# A fitted model's guesses for known or invented materials

crystal & space group & method & remark & result \\
\hline
Ba$_{3}$PI$_{3}$ & Pm-3m, #221 & ML-GW (G0W0 from r2SCAN) & - & estimated band gap 2.16 eV \\
a-Al$_{2}$O$_{3}$/largely disordered lanthanum interface & - & ML-r²SCAN & a learned potential made the glass; this method failed a lab check & effective work function 3.36 eV \\
CaSnP4O12 & C2/c & ML-r²SCAN & - & formation energy -2.39 eV/atom \\
CeBaN$_{2}$ & P6$_{3}$/mmc, #194 & ML-r2SCAN, without spin-orbit coupling, over all directions & - & electron effective mass 0.95 m_e \\